According to ML-r2SCAN+rVV10, a (120) slab of MgBe₃Te₄ (#31) has a mean of the two principal surface stresses (tension positive) of 0.25 N/m. According to ML-r²SCAN, a (001) slab of TaAuSb (#129) has a mean of the two principal surface stresses (tension positive) of 1.11 N/m. According to ML-r2SCAN+rVV10, a (001) slab of TbTaAs (#139) has a mean of the two principal surface stresses (tension positive) of 0.34 N/m. According to ML-r²SCAN, a (101) slab of ZrNiGe (#62) has a mean of the two principal surface stresses (tension positive) of 0.83 N/m. At the ML-r²SCAN level, a (010) slab of Sc₃CO₂ (#71) shows a mean of the two principal surface stresses (tension positive) of 2.58 N/m. According to ML-r²SCAN, a (213) slab of Hf₂VTe₂ (#139) has a mean of the two principal surface stresses (tension positive) of 0.37 N/m. At the ML-r²SCAN level, a (110) slab of Hf₂NbFe (#63) shows a mean of the two principal surface stresses (tension positive) of 1.54 N/m. According to ML-r²SCAN, a (100) slab of Y₂AlIr₃ (#59) has a mean of the two principal surface stresses (tension positive) of 2.06 N/m. At the ML-r²SCAN level, a (001) slab of HfO(SO₄) (#15) shows a mean of the two principal surface stresses (tension positive) of 0.34 N/m. At the ML-r²SCAN level, a (130) slab of Zr₄AuN₂ (#63) shows a mean of the two principal surface stresses (tension positive) of 2.50 N/m. According to ML-r²SCAN, a (112̄0) slab of NaSb₇Pt₂Au (#156) has a mean of the two principal surface stresses (tension positive) of 0.52 N/m. At the ML-r²SCAN level, a (010) slab of La₂Rh₃Zr₅ (#72) shows a mean of the two principal surface stresses (tension positive) of 1.06 N/m. According to ML-r²SCAN, the (101) surface of La3Hg2Ga2N3 (I4/mmm) has a mean of the two principal surface stresses (tension positive) of 0.61 N/m. According to ML-r²SCAN, a (111) slab of CaRu₃B (#224) has a mean of the two principal surface stresses (tension positive) of 1.84 N/m. At the ML-r²SCAN level, the (21-30) surface of Ti2GaC (P63/mmc) shows a mean of the two principal surface stresses (tension positive) of 1.04 N/m. According to ML-r²SCAN, a (110) slab of YRh₃B (#221) has a mean of the two principal surface stresses (tension positive) of 1.80 N/m. At the ML-r²SCAN level, the (100) surface of Ir2ZnGe (Fm-3m) shows a mean of the two principal surface stresses (tension positive) of 3.30 N/m. According to ML-r²SCAN, a (112) slab of Ca₃La₆Ho₅Mg₂Ga₃ (#12) has a mean of the two principal surface stresses (tension positive) of 0.59 N/m. According to ML-r²SCAN, a (001) slab of Mn₂V₈Mo₄Rh₃W₁₂ (#12) has a mean of the two principal surface stresses (tension positive) of 2.67 N/m. According to ML-r²SCAN, a (021) slab of Ho₂WB₆ (#55) has a mean of the two principal surface stresses (tension positive) of 2.24 N/m. According to ML-r²SCAN, a (001) slab of AgCuGa₂ (#67) has a mean of the two principal surface stresses (tension positive) of 1.06 N/m. According to ML-r2SCAN+rVV10, a (113̄) slab of K₃Na₈Y₃PtCl₂₄ (#7) has a mean of the two principal surface stresses (tension positive) of 0.06 N/m. At the ML-r²SCAN level, a (101) slab of Bi₂SO₅ (#1) shows a mean of the two principal surface stresses (tension positive) of 0.24 N/m. According to ML-r²SCAN, the (001) surface of La3NiCu3 (Imm2) has a mean of the two principal surface stresses (tension positive) of 0.68 N/m. At the ML-r²SCAN level, a (101̄4) slab of TeZrP₂ (#166) shows a mean of the two principal surface stresses (tension positive) of 0.60 N/m. According to ML-r²SCAN, a (0001) slab of Zr₄Ti₂Ga₃Ni₃ (#164) has a mean of the two principal surface stresses (tension positive) of 1.46 N/m. According to ML-r²SCAN, a (110) slab of Ni₂ZrZn (#225) has a mean of the two principal surface stresses (tension positive) of 2.77 N/m. According to ML-r²SCAN, a (111) slab of SrNi₂P₄ (#70) has a mean of the two principal surface stresses (tension positive) of 0.43 N/m. According to ML-r2SCAN+rVV10, the (11-26) surface of Bi3In3Se8 (R-3m) has a mean of the two principal surface stresses (tension positive) of 0.97 N/m. According to ML-r²SCAN, a (001) slab of Co₄Sn₅ (#123) has a mean of the two principal surface stresses (tension positive) of 1.11 N/m. According to ML-r²SCAN, a (011̄2) slab of Ti₅In₂C₃ (#166) has a mean of the two principal surface stresses (tension positive) of 1.40 N/m. According to ML-r²SCAN, the (01-12) surface of Y6Ca3O (R-3m) has a mean of the two principal surface stresses (tension positive) of 0.50 N/m.